ML estimates for real and hypothetical materials (not simulated directly).

Calculations on PtIr on amorphous HfSiO4 with ML-r2SCAN (remark: a learned potential made the glass) yield an unrelaxed Wad of 0.74 J/m². Calculations on a crystalline Ta₃HfC₄/a-HfO₂ stack with ML-r2SCAN (remark: a learned potential made the glass) yield an unrelaxed Wad of 2.02 J/m².